Machine-learning estimates for known or invented materials (not first-principles results).

With ML-HSE06+SOC, we obtain for a GaSb/InAs0.875Sb0.125 heterostructure on GaAs(110) (remark: this method failed a lab check) an electron barrier from the first layer into the second of -0.54 eV.
Calculations on dilute-limit Ba incorporation in metallic rhodium with ML-r²SCAN yield a heat of solution from its element of 4.06 eV.